Estimated by a model fitted to DFT

zinc-blende ZnS, N substituting for S immediately neighbouring a single P atom replacing S by ML-estimated HSE06 → binding energy (positive if they attract) (between neutral defects) 1.41 eV
beta-Si3N4, substitutional Mg on the Si sublattice beside a K_Si substitution by ML-HSE06 (remark: shallow levels aren't counted) → thermodynamic -2/-3 level above the valence band 2.38 eV
zinc-blende SiGe, Sb occupying one Ge site in the first coordination shell of interstitial H, an ordered alloy by ML-HSE06 → energy gain upon Sb_Ge(+1) + H_i(+1) → Sb_Ge–H_i(+2) -0.34 eV
4H-SiC, Ga replacing a Si atom paired with Pt on the Si site by ML-HSE06 (remark: shallow levels aren't counted) → transition level above valence band (0/-1) 0.8 eV
wurtzite ZnO, Re_Zn-Zn_i complex by ML-HSE06 → pair binding energy for a Fermi level at the conduction band's bottom 0.26 eV
wurtzite GaN, As on Ga's site next to interstitial Be by ML-predicted HSE06 (remark: shallow levels aren't counted) → transition level above valence band (+4/+2) 1.18 eV
monoclinic HfO2 [P21/c], complex of copper in place of one hafnium atom and niobium on the hafnium site by ML-estimated HSE06 → complex binding energy, Cu_Hf(-1) + Nb_Hf(+1) → Cu_Hf–Nb_Hf(0) 0.51 eV
ZB GaAs, In_Ga-Sn_Ga complex by surrogate HSE06 → pair binding energy (In_Ga(0) + Sn_Ga(+1) → In_Ga–Sn_Ga(+1)) -0.02 eV
zinc-blende GaSb [F-43m], complex of Ga substituting for Sb and substitutional P on the Sb sublattice by ML-predicted HSE06 → energy released by the reaction Ga_Sb(0) + P_Sb(0) → Ga_Sb–P_Sb(0) 0.16 eV
InGaAs2, Sc_int in the +1 charge state, ordered zinc-blende by ML-r2SCAN → energy barrier for diffusion (excluding formation) 0.95 eV
Cu [Fm-3m], Cr substituting Cu and migrating via a Cu vacancy, fcc by surrogate r2SCAN → migration barrier 0.74 eV
bulk 2H-WSe2, substitutional germanium on the tungsten sublattice next to nitrogen substituting for selenium by ML-predicted HSE06 (remark: shallow levels aren't counted) → position of the -1/-2 level above the VBM 0.8 eV
anatase (TiO2), Sc on Ti's site next to interstitial C by ML-estimated HSE06 → complex binding energy, Sc_Ti(-1) + C_i(0) → Sc_Ti–C_i(-1) 0.27 eV
baddeleyite (ZrO2), P in place of one Zr atom paired with a Fe_i interstitial by ML-estimated HSE06 → association energy for P_Zr(0) + Fe_i(0) → P_Zr–Fe_i(0) 1.49 eV
cubic In2O3, N_O-Li_i pair by ML-HSE06 (remark: shallow levels aren't counted) → depth of the +2/+1 level below the CBM 1.27 eV
Si, monovacancy next to the vanadium interstitial by ML-estimated HSE (remark: shallow levels aren't counted) → (0/+) thermodynamic transition level above the valence band edge 0.35 eV